These calculated values have been blurred a little, so none is exact.

For N on P's site next to P on In's site in zinc-blende InP (F-43m), the approximate HSE06 hybrid DFT pairing energy (energy cost of separating the pair) for neutral defects is 0.84 eV.
The approximate HSE06 hybrid DFT number for the pairing energy (energy cost of separating the pair) for neutral defects of Ge on Si's site next to interstitial H in β-Si3N4 (P63/m) is about 0.29 eV.
Within the approximate HSE06 hybrid DFT approximation, the pairing energy (energy cost of separating the pair) for neutral defects for the (V_Zn–Cl_Te) defect complex in TeZn takes the value 2.93 eV.
The table lists the approximate HSE06 hybrid DFT pairing energy (energy cost of separating the pair) for neutral defects for the (P_Te–As_Te) defect complex in CdTe as 0.5 eV.
For the (Cl_O–Ag_Zn) defect complex in OZn, the approximate HSE06 hybrid DFT pairing energy (energy cost of separating the pair) for neutral defects is about 2.26 eV.
For a system consisting of the (V_Y–Ge_Y) defect complex in C-type O3Y2 (remark: the host may rearrange around Ge_Y–v_Y(0)), the approximate HSE06 hybrid DFT pairing energy (energy cost of separating the pair) for neutral defects is about 3.68 eV.
The approximate HSE06 hybrid DFT pairing energy (energy cost of separating the pair) for neutral defects for the (Sc_Zr–N_O) defect complex in monoclinic O2Zr (remark: N_O–Sc_Zr(0) is lower with its parts further apart) is 1.83 eV.
At the approximate HSE06 hybrid DFT level, the pairing energy (energy cost of separating the pair) for neutral defects for Si on Hf's site next to interstitial Li in monoclinic HfO2 (P21/c) is 1.78 eV.
